A neutral W vacancy in Sb4MoWF2 (space group C2/m) was studied in ML-r2SCAN+rVV10, where its net moment change per monovacancy (ΔM_vac) equals 0.00 μB.